Machine-learning estimates, not calculations

When the C_O-C_O pair in wurtzite ZnO is calculated with estimated HSE06, the binding energy (positive if they attract) (between neutral defects) is 1.61 eV.
We ran ML-estimated HSE06 on the P_Si-Cu_i pair in diamond cubic Si and found that its binding energy of the neutral pair is 0.45 eV.
We ran estimated HSE06 on Ga substituting for Be and the Li_Be substitutional defect side by side in wurtzite BeO and found that its binding energy with the Fermi level at mid-gap is 0.62 eV.
We ran ML-estimated HSE06 on a nearest-neighbor pair of a Li_i interstitial and a Cl atom occupying a Ge site in diamond-cubic Ge and found that its energy gain upon Cl_Ge(+1) + Li_i(+1) → Cl_Ge–Li_i(+2) is 0.36 eV.